{"formula": "AlInP2", "sg": "P-4m2, No. 115", "case": "vacancy-mediated In self-diffusion, ion charge: 3, path: the easiest", "xc": "ML-HSE06 on a learned potential's paths", "migration barrier Em [eV]": 1.63}
{"formula": "crystalline Ni3W electrode on amorphous Al2O3", "xc": "ML-DFT-r2SCAN", "remark": "a learned potential made the glass; this method failed a lab check", "WF_eff [eV]": 4.55}